Machine-learning estimates, not calculations

Crystal  Theory  Remark  Result
HfC(100) [Fm-3m]/NbP(001) [I41md]  surrogate r2SCAN+rVV10  -  work of separation per unit area 5.19 J/m^2
Pm-3m ScAl3(110) on I4/mmm Mn2Au(110)  surrogate r2SCAN+rVV10  -  work of separation per unit area 2.5 J/m^2
Cmcm TiSi2(001) on Im-3m Li(111)  surrogate r2SCAN+rVV10  -  work of separation per unit area 1.83 J/m^2
Zr(0001) [P63/mmc]/NdRhO3(100) [Pnma]  surrogate r2SCAN+rVV10  this method failed a lab check: work of separation  work of separation per unit area 5.8 J/m^2
Cmcm SrSn(010) on I41/amd CaCrO4(110)  surrogate r2SCAN+rVV10  this method failed a lab check: work of separation  work of separation per unit area 0.93 J/m^2
Pm-3m RuAl(100) on P42/mnm MgF2(110)  surrogate r2SCAN+rVV10  this method failed a lab check: work of separation  work of separation per unit area 0.83 J/m^2
MoB(001) [I41/amd]/NiSi(111) [Pnma]  surrogate r2SCAN+rVV10  -  work of separation per unit area 3.58 J/m^2
Ni(001) on SnO2(100) (rutile structure)  surrogate r2SCAN+rVV10  this method failed a lab check: a work of adhesion's change between two substrates  interface separation energy 2.16 J/m^2
MgSiAs2(001) [I-42d]/MgAl2O4(100) [Fd-3m]  surrogate r2SCAN+rVV10  -  work of separation per unit area 2.56 J/m^2
FePd(101) [P4/mmm]/Mg(0001) [P63/mmc]  surrogate r2SCAN+rVV10  -  work of separation per unit area 2.77 J/m^2
Ca(001)/TiAl-ended antiperovskite-structured Ti3AlC(001)  surrogate r2SCAN+rVV10  this method has passed no lab check, and failed one on pairs that react  interface separation energy 1.47 J/m^2
I4/m Zr5Te4(110) on R-3m KLuS2(10-11)  surrogate r2SCAN+rVV10  this method failed a lab check: work of separation  work of separation per unit area 0.59 J/m^2
Cmce Ga(111) on P63/m Ba4Ta2O9(10-10)  surrogate r2SCAN+rVV10  this method failed a lab check: work of separation  work of separation per unit area 0.72 J/m^2
Sc2S3(001) [Fddd]/CuAlS2(110) [I-42d]  surrogate r2SCAN+rVV10  -  work of separation per unit area 1.31 J/m^2
PtSn2(111) [Fm-3m]/Zr5Al3C(10-11) [P63/mcm]  surrogate r2SCAN+rVV10  -  work of separation per unit area 2.45 J/m^2
Ru(10-11) [P63/mmc]/Nb(111) [Im-3m]  surrogate r2SCAN+rVV10  -  work of separation per unit area 5.01 J/m^2
SrPd5(11-21) [P6/mmm]/Mo(111) [Im-3m]  surrogate r2SCAN+rVV10  -  work of separation per unit area 3.65 J/m^2
Nb(110) [Im-3m]/Sr2PdO3(001) [Immm]  surrogate r2SCAN+rVV10  this method failed a lab check: work of separation  work of separation per unit area 1.75 J/m^2
Pa-3 PtP2(100) on P4/nmm PrOI(001)  surrogate r2SCAN+rVV10  -  work of separation per unit area 0.4 J/m^2
Rh2P(111) [Fm-3m]/Ti2Se(010) [Pnnm]  surrogate r2SCAN+rVV10  -  work of separation per unit area 3.01 J/m^2
Li(110) [Im-3m]/PbSe(100) [Fm-3m]  surrogate r2SCAN+rVV10  this method failed a lab check: work of separation  work of separation per unit area 1.16 J/m^2
Ce(111) on YVO4(100) (zircon structure)  surrogate r2SCAN+rVV10  this method failed a lab check: a work of adhesion's change between two substrates  interface separation energy 1.76 J/m^2
R-3m B(11-20) on Pmc21 ScAlN2(110) [wurtzite (10-10)]  surrogate r2SCAN+rVV10  -  work of separation per unit area 4 J/m^2
P-3m1 Ni2In3(10-10) on Fm-3m NbN(100)  surrogate r2SCAN+rVV10  -  work of separation per unit area 1.69 J/m^2
CoGa(110) [Pm-3m]/YSi2(11-20) [P6/mmm]  surrogate r2SCAN+rVV10  -  work of separation per unit area 2.45 J/m^2
YZn(110) [Pm-3m]/MgCu2(100) [Fd-3m]  surrogate r2SCAN+rVV10  -  work of separation per unit area 2.56 J/m^2
LaRh2(110) [Fd-3m]/Fe(110) [Im-3m]  surrogate r2SCAN+rVV10  -  work of separation per unit area 3.49 J/m^2
PdTe(10-11) [P63/mmc]/NaCl(100) [Fm-3m]  surrogate r2SCAN+rVV10  this method failed a lab check: work of separation  work of separation per unit area 0.23 J/m^2
Ni(001)/ruthenium diboride-structured RuB2(110)  surrogate r2SCAN+rVV10  this method has passed no lab check, and failed one on pairs that react  interface separation energy 4.52 J/m^2
ScB2(0001) [P6/mmm]/BeO(0001)A [P63mc]  surrogate r2SCAN+rVV10  this method failed a lab check: work of separation  work of separation per unit area 3.05 J/m^2
NaRhO2(10-14) [R-3m]/CuRhO2(01-12) [R-3m]  surrogate r2SCAN+rVV10  -  work of separation per unit area 2.54 J/m^2
P42/mnm MoO2(001) on Fm-3m BaTe(100)  surrogate r2SCAN+rVV10  this method failed a lab check: work of separation  work of separation per unit area 1.3 J/m^2